Estimated by a model fitted to DFT

formula, method, interface separation energy [J/m2]
cubic ErAuSn(110)/cubic Si(110) junction, ML-estimated r2SCAN+rVV10, 2.3